Estimates, from a fitted model

# ML-estimated elastic constant C12 [GPa]
ErB₂Rh₂C is 158
LiBr$_{0.97}$Cl$_{0.03}$ is 18.7
sodium tin iodide (Na$_3$Sn$_2$I$_{11}$) is 8.3
Sr$_3$Ge$_2$F$_{10}$ is 32.1
Mn-Au compound MnAu$_3$ is 126
YMnBN is 103
iron ruthenium oxide (Fe$_2$RuO$_4$) [Fd-3m] is 159
Zn-In compound Zn$_2$In is 46.8